Approximate values from a learned model (not calculations):

formula  symmetry  method  remark  result
Zr4Co2Y3Sn2  P2/m  ML-r2SCAN meta-GGA  -  density of states at the Fermi energy including spin-orbit interaction 0.584 per eV per atom
BaCeAsP  F-43m  ML-HSE06 hybrid DFT  -  predicted Eg^SOC 1.03 eV
Y3Ag2Si  P-3m1, trigonal  ML-r2SCAN meta-GGA  -  elastic stiffness constant C13 49 GPa
Cs4Mg4Ag4Se7S  Cmme  ML-r2SCAN+rVV10 shifted to the HSE06 gap  -  E_onset (direct absorption, α = 1/μm) 3.11 eV
GdCo3B2  P6/mmm, hexagonal  ML-r2SCAN meta-GGA  -  average sound velocity 4.19 km/s
amorphous C63Mg37 at 2.116 g/cm³  -  ML-r2SCAN+rVV10  a learned potential made the glass; the potential biases the coordination  average number of nearest neighbors per atom 4.4
Ba5Au2P  I4/mcm, tetragonal  ML-r2SCAN meta-GGA  -  perceptual lightness L* 64.8
RuAl(110)/TaB(111) interface  -  ML-r2SCAN+rVV10  this method failed a lab check  equilibrium wetting angle θeq 45 °
Al3Cr3Mg2  Pmmm  ML-r2SCAN meta-GGA  -  transport spin polarization 10 %
ZnIn2SnP4  Pmn21, orthorhombic  ML-r2SCAN+rVV10 shifted to the HSE06 gap  -  absorption coefficient at 589 nm from direct transitions 4.5 per μm
Pr2Bi  P4/nmm, tetragonal  ML-r2SCAN meta-GGA  -  reflectance at a wavelength of 650 nm 42.8 %
Mg2Zn7Ni2Ag  P3m1  ML-r2SCAN meta-GGA  -  perceptual lightness L* 83.4